Estimated by a model fitted to DFT

surrogate r²SCAN+rVV10 gives P63/mmc C(0001) on Cmcm YGe3(010) an interface separation energy of 1 J m-2.
surrogate r²SCAN+rVV10 gives monoclinic ZrTe$_{3}$ (001) grown on cubic ZnFe$_{2}$O$_{4}$ (100) (remark: this method failed a lab check: work of separation) an interface separation energy of 0.5 J m-2.
surrogate r²SCAN+rVV10 gives cubic BaF$_{2}$ (111) grown on rhombohedral Al$_{4}$C$_{3}$ (0001) an interface separation energy of 0.6 J m-2.
surrogate r²SCAN+rVV10 gives hexagonal Sm (0001) grown on orthorhombic BaAg$_{2}$ (011) an interface separation energy of 1.4 J m-2.
surrogate r²SCAN+rVV10 predicts that W (110) (Im-3m) grown on cubic CoSi (100) has an interface separation energy of 4.6 J m-2.
surrogate r²SCAN+rVV10 predicts that cubic TiRu (110) grown on orthorhombic Ba$_{2}$ZnBi$_{2}$ (011) (remark: this method failed a lab check: work of separation) has an interface separation energy of 2 J m-2.
surrogate r²SCAN+rVV10 predicts that Ag(001) on BaO-ended BaSnO3(001) (cubic perovskite structure) (remark: this method failed a lab check: a work of adhesion's change between two substrates) has a work of interfacial separation per unit area of 0.6 J m-2.
surrogate r²SCAN+rVV10 gives tetragonal Mo$_{5}$Si$_{3}$ (101) grown on cubic LaCd (111) an interface separation energy of 2.9 J m-2.